Estimated by a model fitted to DFT

When Be on Ga's site next to Be on Ga's site in zinc-blende GaP (F-43m) is calculated with surrogate HSE06, the pair binding energy (Be_Ga(-1) + Be_Ga(-1) → Be_Ga–Be_Ga(-2)) is -0.4 eV. We ran ML-predicted HSE06 on Hf on Al's site next to Sr on Al's site in wurtzite AlN (P63mc) and found that its complex binding energy with E_F at the valence band's top is -0.21 eV. When H at an interstitial site and substitutional Sb on the Al site side by side in α-Al2O3 is calculated with ML-predicted HSE06, the binding energy (positive if they attract) (between neutral defects) is 1.59 eV. When migration of interstitial Pd in C (Fd-3m) (diamond-cubic, charge +1) is calculated with surrogate r2SCAN, the long-range migration barrier is 2.37 eV. We ran ML-predicted HSE06 on the P_Hf-Sc_Hf pair in monoclinic HfO2 (P21/c) and found that its binding energy (positive if they attract) (Fermi level at mid-gap) is 0.44 eV. We ran surrogate HSE06 on a nearest-neighbor pair of titanium in place of one zirconium atom and a Ba_Zr substitution in baddeleyite (ZrO2) (remark: shallow levels aren't counted) and found that its ε(0/-2) measured down from the conduction band edge is 3.46 eV. When a chlorine interstitial beside a beryllium atom at an interstitial site in cubic BAs (F-43m) is calculated with ML-predicted HSE06 (remark: shallow levels aren't counted), the transition level for 0/-1 relative to the VBM is 1.25 eV. When a nearest-neighbor pair of Ca on the La site and C substituting for O in hexagonal La2O3 (P-3m1) is calculated with ML-HSE06, the binding energy associated with C_O(+4) + Ca_La(-1) → C_O–Ca_La(+3) is 1.22 eV. When a complex of substitutional Cd on the Be site and a single Lu atom replacing Be at nearest-neighbour separation in wurtzite BeO (P63mc) is calculated with surrogate HSE06 (remark: shallow levels aren't counted), the CBM-referenced depth of ε(-1/-3) is 0.57 eV. We ran ML-predicted HSE06 on F substituting for N next to a Si atom occupying a N site in wurtzite GaN (P63mc) (remark: shallow levels aren't counted) and found that its (+2/+1) level measured from the valence band maximum is 0.56 eV. When a complex of iron in place of one gallium atom and a strontium atom occupying a gallium site in β-Ga2O3 is calculated with ML-HSE06, the pair binding energy (Fe_Ga(+1) + Sr_Ga(0) → Fe_Ga–Sr_Ga(+1)) is 0.55 eV. We ran ML-r2SCAN on Mg atom at an interstitial site in charge state 0 in Si2N2O (orthorhombic) and found that its energy barrier for diffusion (excluding formation) is 0.66 eV.